Neural-network predictions for materials that may not exist (not calculations)

Ti$_{4}$ZnN$_{2}$ [Cmcm, orthorhombic] by ML-r2SCAN meta-GGA → room-temperature resistivity 31.8 uOhm cm
Ti$_{5}$VRu$_{5}$ [C2/m, monoclinic] by ML-r2SCAN meta-GGA → room-temperature resistivity 18.9 uOhm cm
Sr$_{9}$Al$_{12}$Zn$_{4}$Ag$_{12}$Au$_{3}$ [P2$_{1}$/c, monoclinic] by ML-r2SCAN meta-GGA → room-temperature resistivity 53 uOhm cm
YCd5 [P6/mmm] by ML-r2SCAN meta-GGA → room-temperature resistivity 20.6 uOhm cm
YCu2 [P6/mmm] by ML-PBEsol + spin-orbit coupling → room-temperature resistivity 17.3 uOhm cm
Rh$_{2}$HfSi [Fm$\bar{3}$m, cubic] by ML-r2SCAN meta-GGA → room-temperature resistivity 88 uOhm cm
MgTa$_{2}$Ir$_{3}$ [P4/mmm, tetragonal] by ML-r2SCAN meta-GGA → room-temperature resistivity 17.2 uOhm cm
Sc$_{16}$Mn$_{3}$GaN$_{20}$ [I4/m, tetragonal] by ML-r2SCAN meta-GGA → room-temperature resistivity 67 uOhm cm
YHf$_{2}$Sc$_{6}$S$_{12}$ [P1, triclinic] by ML-r2SCAN meta-GGA → room-temperature resistivity 74 uOhm cm
SrZn$_{5}$ [Cmcm, orthorhombic] by ML-r2SCAN meta-GGA → room-temperature resistivity 22.0 uOhm cm
MoMg2B4 [Immm] by ML-DFT (PBEsol) → room-temperature resistivity 10.3 uOhm cm
Ba$_{4}$Al$_{27}$Ge$_{4}$ [Pmm2, orthorhombic] by ML-r2SCAN meta-GGA → room-temperature resistivity 29.5 uOhm cm